Estimates, from a fitted model

Columns: ML-estimated static dielectric constant; ML-estimated bulk modulus [GPa]; ML-estimated thermal conductivity [W/mK]; ML-estimated formation enthalpy [eV per atom]; ML-estimated melting point [K]
InS$_6$Tb$_3$ = 18.7 80 1.2 -1.94 1625
CdSb2S2Br4 = 32.1 20.1 0.53 -0.64 639
Pd$_{0.5}$Zn$_{0.5}$I = 7.5 25.4 1.5 -0.61 792
Ba$_5$O$_{15}$TaV$_3$ = 12.9 63 1.5 -3.10 1737
Bi2Se4O11 = 17.8 32.5 1.3 -1.01 829
Bi$_{0.1}$Gd$_{0.9}$VO$_4$ [#141] = 12.1 122 6.4 -3.04 1899
Cr$_2$KLiO$_7$ = 6.9 23.6 1.7 -1.92 726
Ba2CoGe2S7 [P-421m] = 9.3 42.1 1.2 -1.24 1336